amorphous La–Si–Al–O (30 at.% La, 5.4 at.% Si, 3.5 at.% Al and 61.1 at.% O); ML-r²SCAN+rVV10 (remark: a learned potential made the glass); density: 5.68 g/cm³
amorphous Al–P–Si–O (17 at.% Al, 9 at.% P, 8.7 at.% Si and 65.3 at.% O); ML-r²SCAN+rVV10 (remark: a learned potential made the glass); density: 2.53 g/cm³